Estimates for ideal, clean interfaces

ZrO$_{2}$(101) [P4$_{2}$/nmc] deposited on HgCdO$_{2}$(100) [C2/m] was studied in ML-estimated r2SCAN+rVV10, where its work of separation equals 1.64 J/m².